Estimated by a model fitted to DFT

surrogate HSE06 run on wurtzite GaN in P63mc, P on N's site next to interstitial C finished: binding energy (positive if they attract) (P_N(0) + C_i(+1) → P_N–C_i(+1)) = 0.43 eV
ML-estimated HSE06 run on aluminium nitride, Cd-Cd pair (Cd_Al–Cd_Al) finished: binding energy (positive if they attract) (between neutral defects) = 0.19 eV
ML-HSE06 run on monoclinic hafnium(IV) oxide in P21/c, Y-N pair (Y_Hf–N_i) finished: binding energy (positive if they attract) (Y_Hf(-1) + N_i(0) → Y_Hf–N_i(-1)) = 0.25 eV
ML-predicted HSE06 run on 4H-carborundum, Bi-H pair (Bi_C–H_i) finished: binding energy (positive if they attract) (Bi_C(+1) + H_i(-1) → Bi_C–H_i(0)) = 1.12 eV
ML-estimated HSE06 run on alpha-quartz SiO2 in P3221, vacancy of O next to interstitial Si finished: binding energy (positive if they attract) (Fermi level at the conduction band's bottom) = 1.8 eV
estimated HSE06 run on elemental silicon, C-Li pair (C_i–Li_i) finished: binding energy (positive if they attract) (between neutral defects) = 1.34 eV
ML-estimated HSE06 run on m-zirconium(IV) oxide, B-Nb pair (B_Zr–Nb_Zr) finished: binding energy (positive if they attract) (B_Zr(-1) + Nb_Zr(0) → B_Zr–Nb_Zr(-1)) = 0.18 eV
estimated HSE06 run on α-calcium difluoride, Ge-Zr pair (Ge_Ca–Zr_Ca) finished: binding energy (positive if they attract) (Ge_Ca(0) + Zr_Ca(+1) → Ge_Ca–Zr_Ca(+1)) = 0.76 eV
ML-HSE06 run on α-Al2O3 in R-3c, C on O's site next to interstitial Li finished: binding energy (positive if they attract) (C_O(+2) + Li_i(+1) → C_O–Li_i(+3)) = -0.3 eV